{"compound": "B8SbAs7", "space_group": "F-43m", "method": "ML-r2SCAN", "orientation-averaged linear expansion coefficient α(300 K) [ppm/°C]": 4}
{"compound": "CaAuBi", "space_group": "P63mc, hexagonal", "method": "ML-r2SCAN", "orientation-averaged linear expansion coefficient α(300 K) [ppm/°C]": 18}
{"compound": "SrHoScTe4", "space_group": "P2/m, monoclinic", "method": "ML-r²SCAN, quasi-harmonic to first order", "r2SCAN-calculated average linear thermal expansivity at T = 300 K [ppm/°C]": 13}
{"compound": "LaLu2SF7", "space_group": "P63, hexagonal", "method": "ML-r2SCAN", "orientation-averaged linear expansion coefficient α(300 K) [ppm/°C]": 13}
{"compound": "Ca2Ge7O16", "space_group": "R-3", "method": "ML-r2SCAN", "orientation-averaged linear expansion coefficient α(300 K) [ppm/°C]": 6}
{"compound": "Ba4CaPa3TaO14", "space_group": "Im-3m", "method": "ML-r²SCAN, quasi-harmonic to first order", "r2SCAN-calculated average linear thermal expansivity at T = 300 K [ppm/°C]": 9}
{"compound": "Ni2FeAsO6", "space_group": "R3, rhombohedral", "method": "ML-r²SCAN, quasi-harmonic to first order", "r2SCAN-calculated average linear thermal expansivity at T = 300 K [ppm/°C]": 7}
{"compound": "Cs3Li3ErMg3Cl14", "space_group": "R3m, rhombohedral", "method": "ML-r²SCAN, quasi-harmonic to first order", "r2SCAN-calculated average linear thermal expansivity at T = 300 K [ppm/°C]": 29}